Machine-learning estimates, not calculations

- 4H-SiC, Ag_C–H_i complex: surrogate HSE06 hybrid DFT (remark: shallow levels aren't counted) ε(+1/0) − Ev 0.86 eV